Compound; Symmetry; System; Method; Remark; Result
In7S10; R32; -; ML-r2SCAN+rVV10; -; energy of formation -0.69 eV/atom
Ta2K3O11; C2/c, no. 15; -; ML-r2SCAN+rVV10; -; hole mass 17.6 m_e
PdHf2O6; P212121; -; ML-r2SCAN; -; energy of formation -2.64 eV/atom
amorphous W64B20Ge9Ca7 oxynitride with 55% N; -; -; ML-r2SCAN+rVV10; a learned potential made the glass; formation energy -1.41 eV/atom
Li4TlGa3F16; C2/c; at 300 K; ML-r2SCAN+U; -; isotopically pure lattice thermal conductivity 1.97 W/(m K)
LaSi on InAs(110); -; -; ML-r2SCAN; -; interface energy -0.80 J/m²
GaN/In0.0625Al0.5Ga0.4375N heterostructure (substrate: Al0.5Ga0.5N(10−10)); -; -; ML-HSE06 with spin–orbit coupling; this method failed a lab check; electron barrier from the first layer into the second 0.30 eV
crystalline BePb on amorphous HfSiO4 with 4.5 O/nm² between them; -; -; ML-r2SCAN; a learned potential made the glass; unrelaxed work of separation 2.00 J/m²
VNi2S4; C2/m, no. 12; -; ML-r2SCAN; -; plasma frequency 1.80 eV
Mg2(CH2O2N)(BiO3); C2, no. 5; -; ML-r2SCAN+rVV10; -; shear modulus 18.0 GPa
LuSc2HfN4; P4/mmm; -; ML-r2SCAN; -; plasma frequency 4.94 eV
KTbTe4; P4/nbm; -; ML-r2SCAN; -; bulk modulus 29.6 GPa
film of CoAl(110) on YF3(111); -; -; ML-r2SCAN+rVV10 with HSE06 band edges; -; electron barrier 3.85 eV
K2Cu2SeS; Amm2; -; ML-r2SCAN and r2SCAN+rVV10; -; electronic permittivity 4.14
Zr; P6_3/mmc, no. 194; single niobium impurity atom; ML-r2SCAN; -; heat of solution from its element 0.69 eV
CuAlSi2P4; I-4; interstitial H; ML-HSE06; further charges may be stable; transition level above valence band (+1/0) 1.20 eV
film of Ta(110) on HfGeO4(112); -; -; ML-r2SCAN+rVV10 with HSE06 band edges; -; electron barrier 2.14 eV
Hg2RbBr5; Immm, no. 71; -; ML-r2SCAN+rVV10; -; hole mass 1.72 m_e
Y4CuSn; F-43m; (110) surface; ML-r2SCAN+rVV10; -; surface energy 1.26 J/m2
Ru2Mo2Nb10O19; Pm, no. 6; -; ML-r2SCAN; without LO-TO splitting; top optical phonon 705 cm-1
non-crystalline Al0.63Mg0.21Ga0.16O1.4; -; -; ML-r2SCAN; a learned potential made the glass; formation energy -2.92 eV/atom
non-crystalline Sn0.81Ta0.1In0.09O2; -; -; ML-r2SCAN; a learned potential made the glass; static dielectric constant 15.2
PdSr2O3; Immm, no. 71; -; ML-r2SCAN; -; electronic permittivity 5.13
Al3Ni2Mn; Cmmm, no. 65; -; ML-r2SCAN; -; bulk modulus 140 GPa